Surrogate-model predictions

crystal, space group, case, functional, result
alpha-aluminum(III) oxide, #167, molybdenum replacing aluminum neighboring tellurium replacing oxygen, surrogate HSE06, E_bind (positive means attraction) for Mo_Al^{×} + Te_O^{×} → (Mo_Al–Te_O)^{×} 0.79 eV
4H-carborundum, #186, gallium replacing silicon neighboring tellurium replacing carbon, ML-estimated HSE06, E_bind (positive means attraction) for Ga_Si′ + Te_C^{••} → (Ga_Si–Te_C)^{•} 1.33 eV
GaN (gallium mononitride), -, germanium replacing gallium neighboring phosphorus replacing gallium, ML-predicted HSE06, "E_bind (positive means attraction) for p-type limit, EF = Ev -0.94 eV"
HfO2 (hafnium(IV) oxide), #29, magnesium replacing hafnium neighboring interstitial potassium, ML-predicted HSE06, E_bind (positive means attraction) for Mg_Hf′′ + K_i′ → (Mg_Hf–K_i)′′′ 0.31 eV